# Properties predicted by machine learning for known or invented materials

Calculations on Ca9InCo3N10 (Cmm2) with ML-DFT-r2SCAN yield a hole mass of 4.4 m_e.